Surrogate-model predictions

Formula	Space group	System	Theory	Remark	Result
zircon, ZrSiO4	-	Ag_Zr-Fe_Si pair	ML-estimated HSE06	-	charge-neutral pair binding energy 1.25 eV
Si3N4	P63/m	migration of interstitial Pt, β-phase, charge +2	ML-HSE06	-	migration barrier 0.72 eV
ZnO	-	La_Zn-V_Zn pair [-1], wurtzite	ML-r2SCAN	-	activation energy for migration 1.64 eV
wurtzite GaN	-	As at a Ga site paired with a Ga interstitial	ML-estimated HSE06	shallow levels aren't counted	(+5/+3) level measured from the valence band maximum 0.6 eV
rutile SnO2	-	Ca_Sn-Mg_Sn pair	ML-estimated HSE06	shallow levels aren't counted	ε(-1/-2) referenced to the valence band edge 1.65 eV
litharge-type SnO	-	In on the Sn site paired with Zr on the Sn site	surrogate HSE06	-	neutral-state association energy 0.02 eV
hafnon, HfSiO4	-	C atom occupying an O site next to a Hf vacancy	ML-predicted HSE06	shallow levels aren't counted	transition level above valence band (-2/-3) 4.65 eV
rock-salt TaC	-	Cl_Ta bound to a nearest-neighbour Ta vacancy	surrogate r2SCAN	-	migration enthalpy 4.58 eV
CuAu-I ordered InGaAs2	P-4m2	Cl atom at an interstitial site paired with a N atom at an interstitial site, an ordered alloy	estimated HSE06	shallow levels aren't counted	ε(+1/0) referenced to the valence band edge 0 eV
Sc2O3	-	vacancy-mediated Mn_Sc (V_Sc partner) in the -2 charge state, bixbyite	estimated r2SCAN	-	energy barrier for diffusion (excluding formation) 2.49 eV
LiTaO3	R3c	S_O + V_O complex [+2], rhombohedral	ML-r2SCAN	-	migration enthalpy 2.07 eV
SiC	-	interstitial As atom in charge state -1, 3C	ML-estimated r2SCAN	-	energy barrier for diffusion (excluding formation) 1.81 eV